ML estimates for possibly hypothetical materials (not first-principles results):

We ran ML-r2SCAN meta-GGA on a neutral C vacancy in Sc8CMo7 (Fm-3m) (C-rich) and found that its formation enthalpy is 1.54 eV. We ran ML-r2SCAN meta-GGA on the neutral Zn vacancy (V_Zn) in GaZn (Pm-3m, cubic) (Zn-rich growth conditions) and found that its formation enthalpy is -0.21 eV. When the neutral Ir vacancy (V_Ir) in Rh₁₈Ir₁₉Si₂₄ (I4/mmm, tetragonal) (Ir-rich growth conditions) is calculated with ML-r2SCAN meta-GGA, the formation enthalpy is -0.10 eV. When the neutral S vacancy (Vac_S) in VAlMgS₄ (R3c, rhombohedral) (S-rich growth conditions) is calculated with ML-HSE06 hybrid DFT, the formation enthalpy is 2.99 eV. When the neutral As vacancy (V_As) in AsLaS₃ (Pnma, orthorhombic) (As-rich growth conditions) is calculated with ML-r2SCAN+rVV10, the formation enthalpy is 1.75 eV. When the neutral N vacancy (V_N) in RbLuN₄H₈ (C2/c, monoclinic) (N-rich growth conditions) is calculated with ML-r2SCAN meta-GGA, the formation enthalpy is 1.78 eV. When the neutral O vacancy (Vac_O) in FeV₃Lu₃O₉ (P2₁/m, monoclinic) (O-rich growth conditions) is calculated with ML-r2SCAN meta-GGA, the formation enthalpy is 5.82 eV. When a neutral N vacancy in ZnB16N16 (R3m) (N-rich) is calculated with ML-r2SCAN meta-GGA, the formation enthalpy is 5.30 eV.